These calculated values have been blurred a little, so none is exact

When the Si-In pair (Si_Hf–In_Hf) in monoclinic HfO2 is calculated with approximate HSE06 (remark: some electrons of In_Hf–Si_Hf(-3) may be the host's own; some electrons of Si_Hf(-2) may be the host's own), the binding energy E_b for In_Hf^{-} + Si_Hf^{2-} → (In_Hf-Si_Hf)^{3-} (isolated defects minus complex) is -0.38 eV.